Surrogate-model predictions

Compound, System, Method, Remark, Result
m-hafnium(IV) oxide, Be_Hf-Crᵢ associate, ML-predicted HSE06 hybrid DFT, shallow levels aren't counted, E(2-/3-) - E_VBM 5.6 eV
gallium mononitride (GaN), Te_N-Nᵢ associate, ML-predicted HSE06 hybrid DFT, shallow levels aren't counted, E(+/0) - E_VBM 1.7 eV